Machine-learning estimates, not calculations

1. orthorhombic MoP2(010) covered by cubic TaN(100): surrogate r2SCAN+rVV10 interface separation energy 1.87 J m⁻²
2. hexagonal Mg(10-10) covered by orthorhombic LaRh(001): surrogate r2SCAN+rVV10 interface separation energy 1.72 J m⁻²
3. rosiaite-type PbSb2O6(10-11) covered by monoclinic Sr2B2O5(101): surrogate r2SCAN+rVV10 interface separation energy 1.05 J m⁻²
4. rhombohedral RbYS2(0001) covered by orthorhombic PbBr2(001): surrogate r2SCAN+rVV10 interface separation energy 0.22 J m⁻²
5. antifluorite K2Te(111) covered by cubic ZnAl2O4(111): surrogate r2SCAN+rVV10 interface separation energy 1.66 J m⁻²
6. Fm-3m K2Se(111) on P-3m1 TiS2(0001): surrogate r2SCAN+rVV10 interface separation energy 0.36 J m⁻²
7. Fm-3m Li2O(111) on I4/mmm Sr2ZnN2(001): surrogate r2SCAN+rVV10 interface separation energy 0.63 J m⁻²
8. trigonal AlPO4(0001) covered by orthorhombic CrSBr(001): surrogate r2SCAN+rVV10 interface separation energy 0.21 J m⁻²
9. film of Cu(111) on SrMoO4(001) (scheelite type): surrogate r2SCAN+rVV10 (remark: this method failed a lab check: a work of adhesion's change between two substrates) work of interfacial separation per unit area 0.64 J m⁻²
10. hexagonal WSe2(0001) covered by half-Heusler NdPdBi(110): surrogate r2SCAN+rVV10 interface separation energy 0.53 J m⁻²
11. α-Ge3N4(10-10) covered by rhombohedral CsGeI3(11-20): surrogate r2SCAN+rVV10 interface separation energy 0.65 J m⁻²
12. orthorhombic FeAl3Si2(001) covered by tetragonal Ba2Nb5O9(001): surrogate r2SCAN+rVV10 interface separation energy 2.01 J m⁻²
13. bcc Nb(110) covered by CaCu5-type YCo5(0001): surrogate r2SCAN+rVV10 interface separation energy 4.4 J m⁻²
14. P63/mmc Mg(0001) on P63/mmc Ru(0001): surrogate r2SCAN+rVV10 interface separation energy 2.99 J m⁻²
15. cubic Laves phase YPt2(111) covered by tetragonal Zr2Si(001): surrogate r2SCAN+rVV10 interface separation energy 4.1 J m⁻²
16. film of Sr(001) on CaMoO4(001) (scheelite type): surrogate r2SCAN+rVV10 (remark: this method failed a lab check: a work of adhesion's change between two substrates) work of interfacial separation per unit area 1.05 J m⁻²
17. film of Na(110) on ScPO4(100) (zircon type): surrogate r2SCAN+rVV10 (remark: this method failed a lab check: a work of adhesion's change between two substrates) work of interfacial separation per unit area 0.65 J m⁻²
18. Pm-3m LaCd(110) on Pm-3m FeCo(110): surrogate r2SCAN+rVV10 interface separation energy 3.04 J m⁻²
19. cubic NaCl(100) covered by pyrite-type PdSb2(100): surrogate r2SCAN+rVV10 (remark: this method failed a lab check: work of separation) interface separation energy 0.2 J m⁻²
20. L12 VIr3(110) covered by cubic LaNi2(100): surrogate r2SCAN+rVV10 interface separation energy 4.22 J m⁻²
21. C15 MgCu2(110) covered by trigonal HfTe2(0001): surrogate r2SCAN+rVV10 interface separation energy 1.15 J m⁻²
22. tetragonal ZnGeP2(101) covered by cubic CaF2(110): surrogate r2SCAN+rVV10 interface separation energy 0.61 J m⁻²
23. cubic Ir(110) covered by hexagonal Ni3N(0001): surrogate r2SCAN+rVV10 interface separation energy 5.02 J m⁻²
24. cubic GaAs(100) covered by L12 NbIr3(100): surrogate r2SCAN+rVV10 (remark: this method failed a lab check: work of separation) interface separation energy 3.84 J m⁻²